Approximate values from a learned model for possibly hypothetical materials

| crystal | space group | system | theory | formation energy E_f [eV] |
|---|---|---|---|---|
| Ag23As28Bi25Sr2 | P4/mmm | V_{Sr}^0, Sr-rich | ML-r²SCAN+rVV10 | 3.90 |